Surrogate-model predictions

We ran ML-estimated HSE06 on Ta at a site normally held by Zn and substitutional P on the Ga site side by side in InGaZnO4 (P2/m) (an ordered alloy) and found that its binding energy of the complex formed via P_Ga(+2) + Ta_Zn(+3) → P_Ga–Ta_Zn(+5) is -1.32 eV.

We ran estimated HSE06 on Ag on Si's site next to Te on Si's site in silicon and found that its binding energy of the complex formed via Ag_Si(0) + Te_Si(+1) → Ag_Si–Te_Si(+1) is 1.68 eV.

When the first-neighbour pair formed by the Ta_Hf substitutional defect and W occupying one Hf site in monoclinic HfO2 (P21/c) is calculated with ML-HSE06 (remark: shallow levels aren't counted), the transition level above valence band (+2/+1) is 3.28 eV.

We ran ML-r2SCAN on interstitial O carrying total charge -2 in zinc-blende GaAs and found that its migration enthalpy is 1.86 eV.

When Cu migration by the vacancy mechanism in Al2O3 (C2/m) (θ-phase, on Al's site, paired with a vacancy of Al, charge -4) is calculated with ML-estimated HSE06, the hopping barrier for long-range diffusion is 2.4 eV.

We ran ML-estimated HSE06 on F on C's site next to F on Si's site in 4H-SiC (P63mc) and found that its complex binding energy for total charge +2 is 3.17 eV.

When the B_Si-Si_i complex in α-quartz SiO2 is calculated with ML-predicted HSE06, the binding energy for all-neutral constituents is 5.04 eV.

When the Sr-on-Zn substitution adjacent to Zr at a site normally held by Zn in zinc-blende ZnS is calculated with ML-estimated HSE06 (remark: shallow levels aren't counted), the +2/0 ionization level above the VBM is 2.31 eV.

We ran ML-predicted HSE06 on a nearest-neighbor pair of a N_i interstitial and an extra, interstitial copper atom in monoclinic ZrO2 (P21/c) (remark: shallow levels aren't counted) and found that its +1/0 level below the conduction band minimum is 2.71 eV.

When Ca at a site normally held by Ga in the first coordination shell of one C atom in place of a host N atom in wurtzite GaN (P63mc) is calculated with ML-HSE06, the binding energy of the 0 complex is 0.76 eV.

We ran surrogate HSE06 on the 1NN complex of Ta occupying one Ca site with the Cl_i defect in fluorite CaF2 and found that its binding energy (positive if they attract) (Ta_Ca(+3) + Cl_i(0) → Ta_Ca–Cl_i(+3)) is 0.38 eV.

When Sr_Al with a neighbouring V_Al in Al (Fm-3m) (fcc) is calculated with ML-r2SCAN, the migration energy is 1.45 eV.